These notes report only estimates from a machine-learned model of what the named methods would give, not calculations or measurements. Some random noise has been added.

With exchange and correlation described by estimated HSE06, the pair binding energy (energy of the isolated neutral defects minus that of the neutral pair) for a pair of adjacent defects in quartz-type GeO2 comprising a vacant O site and Pd at a site normally held by Ge is 3.4 eV.
In this work, the defect-pair binding energy (all species neutral, positive for attraction) for the Cr_i defect and substitutional Na on the Si site in adjacent positions in the zircon, ZrSiO4 lattice at the estimated HSE06 level is about 9.4 eV.
Estimated neutral-state binding energy for Al on the W sublattice as a nearest neighbour of interstitial F in bulk 2H-WS2 (estimated HSE06): 1.0 eV.
The binding energy (separated minus paired, all defects neutral) for a defect pair in ZnS with Ru at a site normally held by Zn next to an interstitial Cr atom, according to estimated HSE06, is about 2.8 eV.
The estimated HSE06 number for the pair binding energy of cubic BN with the Sr-on-B substitution sitting right next to a single Hf interstitial (remark: all defects neutral) is 3.73 eV.
Property: neutral-pair binding energy (positive when the pair is more stable than its separate neutral parts); system: a pair of adjacent defects in zinc-blende BAs comprising substitutional Zr on the B site and the Cu_i defect; estimated HSE06 value: 1.65 eV.
Going by estimated HSE06, the neutral binding energy (referenced to the two isolated neutral defects, positive if pairing is favoured) for the first-neighbour pair formed by Be substituting for Mo and an adsorbed Hf atom in monolayer MoSe2 should be 4.69 eV.
With estimated HSE06, the complex binding energy (sum of the two neutral formation energies minus that of the neutral pair) for the 1NN complex of a single Mn interstitial with one F atom in an interstitial position in ZnTe (F-43m) is about 2.13 eV.
Turning to the nearest-neighbour configuration of the Pd interstitial and a single Hf interstitial in zinc-blende ZnS, the estimated HSE06 binding energy (cost of moving the two defects far apart, all species neutral) amounts to 1.4 eV.
We consider a pair of adjacent defects in θ-Al2O3 comprising Br at a site normally held by O and an extra F atom between lattice sites, for which the estimated HSE06 pair binding energy (energy of the isolated neutral defects minus that of the neutral pair) is 3.8 eV.
Going by estimated HSE06, the binding energy (cost of moving the two defects far apart, all species neutral) for Sc at an interstitial site immediately neighbouring S on the O sublattice in monoclinic HfO2 should be about 0.3 eV.
Estimated HSE06 neutral complex binding energy for a complex of Mo at a site normally held by Sr and one H atom in place of a host O atom at nearest-neighbour separation in SrTiO3 (I4/mcm): about 1.6 eV.
Within estimated HSE06, the binding energy (drop in energy from two distant neutral defects to one neutral pair) for a single Nb atom replacing Ti as a nearest neighbour of one Cl atom in place of a host O atom in SrTiO3 (I4/mcm) comes to about 0.6 eV.
With exchange and correlation described by estimated HSE06, the neutral-pair binding energy for a pair of adjacent defects in WSe2 (P63/mmc) comprising the Te-on-Se substitution and C at an interstitial site is 0.40 eV.
For a complex of Si at a site normally held by Y and the Be-on-Y substitution at nearest-neighbour separation in Y2O3, estimated HSE06 gives the defect binding energy (pair and separate parts all uncharged, positive means bound) as about 4.5 eV.
